A fitted model's guesses for possibly hypothetical materials (not calculations).

According to ML-HSE06 + spin-orbit coupling, the junction between In0.75Ga0.25As0.375P0.4375Sb0.1875 and In0.375Ga0.625P, pseudomorphic on Si(001) (remark: this method failed a lab check) has a valence band offset E_v(first layer) − E_v(second layer) of 0.86 eV.

At the ML-r²SCAN level, a (011) slab of monoclinic bismuth titanium selenide Bi2TiSe5 (P2_1/c) shows a surface formation energy of 0.19 J/m2.

At the ML-r2SCAN+rVV10 level, Na4Ge2Se5 (P-1) (temperature: 300) shows an isotope-pure κ_ph at T = 300 K, averaged over directions (BTE, r2SCAN) of 0.91 W/(m·K).

According to ML-r²SCAN, amorphous Al0.69Ta0.22Y0.09O1.294N0.284 (remark: a learned potential made the glass) has a formation energy per atom (ΔE_f) of -2.75 eV atom⁻¹.

At the ML-r2SCAN+rVV10 level, tetragonal calcium bismuth antimonide Ca2BiSb2 (P4/mbm) shows an estimated band-gap energy of 0.00 eV.

At the ML-r2SCAN+rVV10 with HSE06 band edges level, Al (111) on a BaO (110) substrate shows an n-type SBH of 0.07 eV.

At the ML-r²SCAN level, trigonal Sn5P5Cl9O15F6 (P-3) shows an effective mass of a hole (m*_h) of 11.3 m_e.

According to ML-r2SCAN0, triclinic Rb2KSr2Mo2O8(AsO4) (P-1) has a high-frequency dielectric constant ε_∞ of 2.53.